Neural-network predictions for known or invented materials (not calculations)

compound; symmetry; case; theory; remark; result
cubic CrN(100)/double perovskite Ca3WO6(001); -; -; ML-r2SCAN+rVV10 with HSE06 band edges; -; Ev(CrN) - Ev(Ca3WO6) 2.78 eV
LaBO3 (10-14); #167; from the bulk band edges; ML-r²SCAN; -; ionization potential (IP) 6.27 eV
barium calcium phosphide (Ba2Ca2P3); #12; -; ML-r2SCAN+rVV10; -; average electron effective mass 0.91 m_e
bilayer of AuBr3; -; -; ML-r2SCAN+rVV10; this method failed a lab check; ideal work of separation 0.226 J m-2